Rough figures, taken from calculations and perturbed at random

According to approximate HSE06, substitutional Ge on the Al site and Zr occupying one Al site side by side in alpha-Al2O3 (R-3c) (remark: some electrons of Ge_Al–Zr_Al(-4) may be the host's own; Ge_Al–Zr_Al(-4) may not be converged; the host may rearrange around Ge_Al–Zr_Al(-4); some electrons of Ge_Al(-3) may be the host's own) has a binding energy associated with Ge_Al(-3) + Zr_Al(-1) → Ge_Al–Zr_Al(-4) of 0.89 eV.
At the approximate HSE06 level, the N_O-Cu_i pair in monoclinic HfO2 shows a pair binding energy at total charge 0 of 1.28 eV.
According to approximate HSE06, Hf on Zr's site next to N on O's site in monoclinic ZrO2 has a binding energy (positive if they attract) (Hf_Zr(0) + N_O(-1) → Hf_Zr–N_O(-1)) of -0.3 eV.
At the approximate HSE06 level, the As_N-C_Ga complex in wurtzite GaN (remark: As_N–C_Ga(+5) may not be converged; As_N–C_Ga can rearrange into a lower defect) shows a complex binding energy with E_F at the valence band's top of 2.01 eV.
At the approximate HSE06 level, interstitial H as a nearest neighbour of Au on the Si sublattice in silicon shows a pair binding energy (Au_Si(-1) + H_i(-1) → Au_Si–H_i(-2)) of 0.99 eV.